{"formula": "LiAlO2", "sg": "Pna21", "case": "Li vacancy", "xc": "an ML model of the study of a defect (r2SCAN, against HSE06's band edges, with one trapped carrier's self-interaction removed)", "remark": "further charges may be stable", "defect's formation energy in mid-gap, under the growth that favours it [eV]": 0.65}
{"formula": "Y2WO6 (yttrium oxytungstate)", "sg": "P2_12_12_1", "case": "substitutional Pm on the Y site, at the allowed chemical potentials that minimize its formation energy", "xc": "ML-r2SCAN with HSE06 band edges", "remark": "further charges may be stable", "formation energy with Fermi level in mid gap [eV]": 0.15}
{"formula": "Al6CoS13Zn3", "sg": "R3m", "case": "substitutional Nd on the Zn site, at the allowed chemical potentials that minimize its formation energy", "xc": "ML-r2SCAN+rVV10 with HSE06 band edges", "remark": "further charges may be stable", "formation energy with Fermi level in mid gap [eV]": 2.04}
{"formula": "La4NdO12Sm3", "sg": "P1", "case": "substitutional Hf on the La site, at the allowed chemical potentials that minimize its formation energy", "xc": "ML-r2SCAN with HSE06 band edges", "remark": "further charges may be stable", "formation energy with Fermi level in mid gap [eV]": -0.80}
{"formula": "CeCu6Si6Sn4P17", "sg": "P1", "case": "Cu vacancy, in the growth that favours it most", "xc": "ML-r2SCAN with HSE06 band edges", "remark": "further charges may be stable", "formation energy with Fermi level in mid gap [eV]": 0.54}
{"formula": "O7S3Si2Y4", "sg": "I4_1/amd", "case": "H interstitial, at the allowed chemical potentials that minimize its formation energy", "xc": "ML-r2SCAN with HSE06 band edges", "remark": "further charges may be stable", "formation energy with Fermi level in mid gap [eV]": 1.44}
{"formula": "FMoS4Tm", "sg": "C2/m", "case": "S interstitial, at the allowed chemical potentials that minimize its formation energy", "xc": "ML-r2SCAN with HSE06 band edges", "remark": "further charges may be stable", "formation energy with Fermi level in mid gap [eV]": 1.01}
{"formula": "Lu2Hf2O7 (lutetium hafnate)", "sg": "C2/m", "case": "Mg interstitial", "xc": "an ML model of the study of a defect (r2SCAN, against HSE06's band edges, with one trapped carrier's self-interaction removed)", "remark": "further charges may be stable", "defect's formation energy in mid-gap, under the growth that favours it [eV]": -1.31}